Values estimated by a neural network.

Crystal	Method	Remark	Gate electrode EWF [eV]
amorphous HfO2 covered by crystalline Ta3Mo, interfacial oxygen 4.5 nm⁻²	ML-r²SCAN	a learned potential made the glass; this method failed a lab check	3.9
amorphous HfO2 covered by crystalline ReZr	ML-r²SCAN	a learned potential made the glass; this method failed a lab check	3.6
crystalline Y on amorphous ZrO2	ML-r²SCAN	a learned potential made the glass; this method failed a lab check	3.5
crystalline Zr3SiC4 on amorphous ZrO2	ML-r²SCAN	a learned potential made the glass; this method failed a lab check	3.8
amorphous Al2O3 covered by crystalline ZrC	ML-r²SCAN	a learned potential made the glass; this method failed a lab check	4.3
SnV on amorphous HfO2 with 2 O/nm² between them	ML-r²SCAN	a learned potential made the glass; this method failed a lab check	4.3
amorphous SiO2 covered by Be3Mg	ML-r²SCAN	a learned potential made the glass; this method failed a lab check	3.3
amorphous ZrO2 covered by largely disordered Al3Lu	ML-r²SCAN	a learned potential made the glass; this method failed a lab check	3.6
amorphous HfO2 covered by Ni3C	ML-r²SCAN	a learned potential made the glass; this method failed a lab check	4.3
amorphous HfO2 covered by crystalline Hf3Mo	ML-r²SCAN	a learned potential made the glass; this method failed a lab check	3.6
amorphous ZrO2 covered by Ca3Ti	ML-r²SCAN	a learned potential made the glass; this method failed a lab check	3.6
AlFe on amorphous Al2O3 with 4.5 O/nm² between them	ML-r²SCAN	a learned potential made the glass; this method failed a lab check	4.0
amorphous ZrO2 covered by crystalline V3HfN4, interfacial oxygen 4.5 nm⁻²	ML-r²SCAN	a learned potential made the glass; this method failed a lab check	4.8
amorphous SiO2 covered by Pt3Ca	ML-r²SCAN	a learned potential made the glass; this method failed a lab check	3.5
amorphous ZrO2 covered by MgZr	ML-r²SCAN	a learned potential made the glass; this method failed a lab check	3.6
amorphous SiO2 covered by crystalline AlIr	ML-r²SCAN	a learned potential made the glass; this method failed a lab check	4.3
amorphous ZrO2 covered by Tc3Mo	ML-r²SCAN	a learned potential made the glass; this method failed a lab check	4.2
amorphous HfO2 covered by Mg3Hf, interfacial oxygen 4.5 nm⁻²	ML-r²SCAN	a learned potential made the glass; this method failed a lab check	3.4
amorphous Al2O3 covered by Bi3Zn	ML-r²SCAN	a learned potential made the glass; this method failed a lab check	4.2
amorphous SiO2 covered by CaRu	ML-r²SCAN	a learned potential made the glass; this method failed a lab check	3.0
AlCu on amorphous HfO2	ML-r²SCAN	a learned potential made the glass; this method failed a lab check	3.6
amorphous Al2O3 covered by VTi	ML-r²SCAN	a learned potential made the glass; this method failed a lab check	3.7
Mo3Cd on amorphous SiO2	ML-r²SCAN	a learned potential made the glass; this method failed a lab check	3.9
amorphous HfO2 covered by Mo3Pb	ML-r²SCAN	a learned potential made the glass; this method failed a lab check	4.1
amorphous HfO2 covered by crystalline ZrAlN2	ML-r²SCAN	a learned potential made the glass; this method failed a lab check	3.4
amorphous Al2O3 covered by AlIn, interfacial oxygen 7 nm⁻²	ML-r²SCAN	a learned potential made the glass; this method failed a lab check	4.1
amorphous ZrO2 covered by crystalline Be	ML-r²SCAN	a learned potential made the glass; this method failed a lab check	3.9
amorphous ZrO2 covered by Ba3Ta	ML-r²SCAN	a learned potential made the glass; this method failed a lab check	3.5
amorphous SiO2 covered by crystalline Mo3WN4	ML-r²SCAN	a learned potential made the glass; this method failed a lab check	4.2
amorphous SiO2 covered by Zr3Bi	ML-r²SCAN	a learned potential made the glass; this method failed a lab check	3.9
amorphous ZrO2 covered by largely disordered AlCd	ML-r²SCAN	a learned potential made the glass; this method failed a lab check	3.6
amorphous ZrO2 covered by CdNi, interfacial oxygen 2 nm⁻²	ML-r²SCAN	a learned potential made the glass; this method failed a lab check	4.3